Estimates, from a fitted model

# ML-estimated band gap energy [eV]; ML-estimated heat of formation [eV per atom]
CaDyCuTe3: 1.26 -1.30
Eu3Rh4O12: 1.03 -2.00
Mo₀.₆₉W₀.₃₁O₁.₃₃Se₀.₆₇: 1.29 -1.56
Ru₀.₈Ir₀.₂Se₂: 0.73 -0.54
LiZnO0.02N0.98 (space group F-43m): 1.95 -0.50
W₀.₄Te₀.₆Se₂: 0.94 -0.19
InBiSeCl₄: 2.47 -1.03
CrBi(SeO₃)₃: 2.73 -1.22
In3FeS6: 1.36 -0.69
MnFeBr₄: 4.07 -1.01
Al₃Ag₃SnS₈: 2.46 -0.82
Ca10Ge16(Fe2O17)3: 2.93 -2.30
MgGeSb₂: 0.88 -0.16
AgYSiO₄: 4.10 -2.83
CaBiTe₃: 0.42 -0.77
Zn₆Co(CN₂)₂N₃: 2.92 -0.25
BaNb₂As₂O₁₁: 3.37 -2.39
Ba0.01Eu0.99HoCuSe3: 1.77 -1.75
Cs₂Ru₀.₆Ti₀.₄Ag₂S₄: 1.30 -0.89
SrMgS2O8 (space group P21/c): 8.19 -2.39
ordered Cd₀.₅Hg₀.₅S: 1.60 -0.48
Ir₀.₆₅₆₆Ta₀.₀₁₃₄Se₂: 0.63 -0.39
Ba0.95Sr0.05PCO4 (space group P21/c): 6.08 -2.54
Li₃TeO₄F: 4.82 -2.13
GaAs₀.₂₅P₀.₇₅: 2.12 -0.49
Sr2GdTmSe5: 2.17 -2.18
CaTe₃Cu₂HgO: 0.54 -0.72
GaAs₀.₈₃P₀.₁₇: 1.63 -0.44
Tl₂CdH₁₂Te₂O₁₄: 3.64 -1.05
NdAgTe₂: 1.17 -1.10
ZnAgGeAuSe₄: 1.20 -0.35
Mg₂.₈₅Hg₀.₁₅CdSe₄: 2.95 -1.22